Surrogate-model predictions

Calculations on a Ta–Zn defect pair (Ta<sub>Hf</sub>–Zn<sub>Hf</sub>) in ordered Hf<sub>0.5</sub>Zr<sub>0.5</sub>O<sub>2</sub> (Pc, No. 7) (ordered arrangement of the alloy atoms) with ML-estimated HSE (remark: shallow levels aren't counted) yield a transition level ε(-/2-) measured from the VBM of 5.03 eV.

Calculations on a Mg–Re defect pair (Mg<sub>Ga</sub>–Re<sub>Ga</sub>) in ZB GaAs with ML-estimated HSE (remark: shallow levels aren't counted) yield an acceptor ionization energy (0/-) of 0.91 eV.

Calculations on a Nb–Na defect pair (Nb<sub>Hf</sub>–Na<sub>i</sub>) in monoclinic HfO<sub>2</sub> (P2<sub>1</sub>/c, No. 14) with ML-estimated HSE (remark: shallow levels aren't counted) yield a transition level ε(+/0) measured from the VBM of 4.17 eV.

Calculations on a Ga–Ti defect pair (Ga<sub>Y</sub>–Ti<sub>Y</sub>) in C-type Y<sub>2</sub>O<sub>3</sub> with ML-HSE (remark: shallow levels aren't counted) yield a transition level ε(+/0) measured from the VBM of 3.87 eV.